Learned estimates of DFT results for known or invented materials.

compound, symmetry, functional, IR intensity of the most intense mode [km/mol]
Br₄NiSr, Cmc2₁, ML-r2SCAN+U and HSE06, 145
As₂Ca₄O₄S₅, P2₁3, ML-r²SCAN, 1756
LuNb₂O₁₃RbW₂, Cc, ML-r²SCAN, 3364
GaO₃Rb₃, P2₁/c, ML-r²SCAN, 443
Bi₆NbScSe₁₆, Cm, ML-r2SCAN+U+rVV10 and PBEsol+U, 1311
AsNbO₄, Pnma, ML-r2SCAN+rVV10 and r2SCAN, 1942
Ca₂MoO₆Se, P2₁3, ML-r²SCAN, 1778
Cl₄ErNa, P2/c, ML-r2SCAN+rVV10 and r2SCAN, 204
AgCoF₆Ga, P312, ML-r2SCAN+U and HSE06, 650
B₂F₈Tl, C2/c, ML-r2SCAN+U and HSE06, 1243
Cu₂Rb₂S₄Th, C2/m, ML-r²SCAN, 743
Co2NiGe3Te3, R3, ML-r2SCAN+rVV10 and r2SCAN, 1034
K₂Pd₃S₆U, Fmmm, ML-PBEsol+U, 424
As₄ClHf₄I₃, Amm2, ML-r2SCAN+rVV10 and r2SCAN, 984
FeN₂S₂, P-1, ML-r2SCAN+rVV10 and PBEsol+U, 518
Ba₂Ca₂OSb₂, I4/mmm, ML-r2SCAN+rVV10 and r2SCAN, 1598